Estimates, from a fitted model

ML-estimated energy gap [electron-volts]
yttrium tungsten oxide (Y₂W₄O₁₅) is 4.03
ordered CsPbBr₀.₅Cl₂.₅ is 2.84
Mg2Si0.9Ge0.1Se4 is 2.69
sodium vanadium zinc oxide (Na₃V₆Zn₂O₁₅) is 1.47
CdNd2Te4 is 1.13
Y0.1Cd0.9Sb0.1Te0.9 is 1.12
SrGd4Zr4O15 is 5.25
InAs₀.₉₉₆O₀.₀₀₄ is 0.39
Mg₄In₄PbS₅O₁₀ is 2.73
barium zinc selenide (BaZnSe₂) is 2.68
Cd₃S₂Cl₂ is 2.91
Ge₀.₅₂₂Ba₀.₄₀₆Mn₀.₀₇₂Te₀.₈₅Rh₀.₁₅ is 0.56
Ag2MoSe4 is 1.35
BiOBr₀.₃I₀.₇ (No. 129) is 1.80
Y(TlS)₃ is 1.72
bismuth lead fluoride (Bi₂PbF₈) is 4.22
strontium cerium phosphide (Sr₃CeP₃) is 1.00
zirconium tungsten sulfide (ZrWS₄) is 0.96
Ca₂CoCl₂O₂ is 3.23
P21/c NdCuTe2 is 0.93
Ag4AsKS6Tl2 is 1.76
N₃Cl₂ (No. 14) is 3.71
Rb3Al2P3O12 is 7.08
ordered Ca₃Nd₂S₉.₅Se₀.₅Si₂ is 3.02